Er3CuSiS7 (P6_3), neutral S monovacancy (VS), S-rich; ML-r2SCAN+rVV10; energy of formation: 3.07 eV
Si3As4 (P-43m), temperature: 300; ML-r2SCAN+rVV10; Tr(κL)/3 of the isotopically pure material at room temperature (BTE, r2SCAN functional): 22.6 W/(m K)